A fitted model's guesses for real and hypothetical materials.

Task: estimate the ML-HSE06 result for the (10-1) facet of H2HoCoO6 (P21/c, no. 14) (from the bulk band edges) (remark: 4f levels left out).
Answer: ionization potential (IP) 7.86 eV

Q: What does ML-HSE06 give for the (11-23) surface of AcGaNpO6 (P312) (from the bulk band edges)?
A: The ionization potential (IP) is 7.12 eV.

Q: What does ML-r²SCAN give for the (110) facet of Cs2K3Ti2F13 (Cm, no. 8) (from the bulk band edges)?
A: The ionization potential (IP) is 7.34 eV.

Task: estimate the ML-HSE06 result for the (001) facet of Ba4Zr3Se10 (I4/mmm, no. 139) (from the bulk band edges).
Answer: ionization potential (IP) 4.58 eV

Q: What does ML-r²SCAN give for the (01-12) facet of Sr3NiPtO6 (R-3c, no. 167) (from the bulk band edges)?
A: The ionization potential (IP) is 3.91 eV.

Task: estimate the ML-HSE06 result for the (110) facet of barium magnesium fluoride (Cmc21, no. 36) (from the bulk band edges).
Answer: ionization potential (IP) 8.95 eV

Q: What does ML-HSE06 give for the (110) facet of Cu2SnGeSe4 (Pmn21, no. 31) (from the bulk band edges)?
A: The ionization potential (IP) is 5.18 eV.

Task: estimate the ML-r²SCAN result for the (111) facet of Zn3GaN3 (Pmn21, no. 31) (from the bulk band edges).
Answer: ionization potential (IP) 4.56 eV

Q: What does ML-r²SCAN give for the (103) facet of Gd4GeO8 (Pnma, no. 62) (from the bulk band edges)?
A: The ionization potential (IP) is 5.68 eV.

Q: What does ML-r²SCAN give for the (0001) facet of LaGa(AsO4)2 (P-3m1, no. 164) (from the bulk band edges)?
A: The ionization potential (IP) is 5.95 eV.

Q: What does ML-HSE06 give for the (210) surface of IrSiP (Pmn21) (from the bulk band edges)?
A: The ionization potential (IP) is 5.41 eV.

Task: estimate the ML-r²SCAN result for the (110) surface of CsLi2AlO3 (Ama2) (from the bulk band edges).
Answer: ionization potential (IP) 3.73 eV

Q: What does ML-r²SCAN give for the (12-1) facet of K2(OH)Na (P21/m, no. 11) (from the bulk band edges)?
A: The ionization potential (IP) is 2.93 eV.

Task: estimate the ML-HSE06 result for the (001) facet of Tl6B2MoSeS6 (P1, no. 1) (from the bulk band edges).
Answer: ionization potential (IP) 4.49 eV

Q: What does ML-HSE06 give for the (02-21) surface of BeSiO3 (R3) (from the bulk band edges)?
A: The ionization potential (IP) is 9.61 eV.

Task: estimate the ML-HSE06 result for the (21-30) facet of Cs2RbLa(CN)6 (P63mc, no. 186) (from the bulk band edges).
Answer: ionization potential (IP) 7.43 eV

Q: What does ML-HSE06 give for the (103) facet of Ca25NiS24 (Immm, no. 71) (from the bulk band edges)?
A: The ionization potential (IP) is 4.37 eV.

Q: What does ML-r²SCAN give for the (010) facet of Ba2CaWN4 (Fddd, no. 70) (from the bulk band edges)?
A: The ionization potential (IP) is 2.69 eV.

Q: What does ML-HSE06 give for the (001) facet of Gd2YSb3O12 (P1, no. 1) (from the bulk band edges)?
A: The ionization potential (IP) is 7.14 eV.

Q: What does ML-r²SCAN give for the (110) facet of Sm3GaTe6 (Cmc21, no. 36) (from the bulk band edges) (remark: 4f levels left out)?
A: The ionization potential (IP) is 5.25 eV.

Q: What does ML-HSE06 give for the (110) facet of silver thiophosphate (Pmn21, no. 31) (from the bulk band edges)?
A: The ionization potential (IP) is 5.98 eV.

Task: estimate the ML-HSE06 result for the (0001) surface of Sb2Mo2O11 (R-3m) (from the bulk band edges).
Answer: ionization potential (IP) 10.23 eV

Q: What does ML-HSE06 give for the (011) facet of CaSrTa2O7 (Immm, no. 71) (from the bulk band edges)?
A: The ionization potential (IP) is 7.39 eV.

Task: estimate the ML-HSE06 result for the (100) facet of Ba2CdS3 (Pnma, no. 62) (from the bulk band edges).
Answer: ionization potential (IP) 5.38 eV

Task: estimate the ML-r²SCAN+rVV10 result for the (021) facet of KNa2Cr2Ga5Te12 (Cmc21, no. 36) (from the bulk band edges).
Answer: ionization potential (IP) 4.93 eV

Q: What does ML-HSE06 give for the (11-2) facet of CuFeAsO6 (C2/c, no. 15) (from the bulk band edges)?
A: The ionization potential (IP) is 8.22 eV.

Q: What does ML-HSE06 give for the (010) facet of strontium orthogermanate (P21/c, no. 14) (from the bulk band edges)?
A: The ionization potential (IP) is 5.56 eV.

Q: What does ML-r²SCAN+rVV10 give for the (20-1) facet of Pd(CrO4)2 (C2/m, no. 12) (from the bulk band edges)?
A: The ionization potential (IP) is 8.59 eV.

Task: estimate the ML-r²SCAN+rVV10 result for the (001) facet of C4H10BaN8O6 (P-1, no. 2) (from the bulk band edges).
Answer: ionization potential (IP) 6.41 eV

Q: What does ML-HSE06 give for the (10-1) facet of Li7Fe8HO16 (C2/m, no. 12) (from the bulk band edges)?
A: The ionization potential (IP) is 5.82 eV.

Task: estimate the ML-r²SCAN result for the (001) facet of PZT 50/50 (I4mm, no. 107) (from the bulk band edges).
Answer: ionization potential (IP) 5.11 eV

Q: What does ML-r²SCAN give for the (100) facet of beta-tin tungstate (from the bulk band edges)?
A: The ionization potential (IP) is 7.15 eV.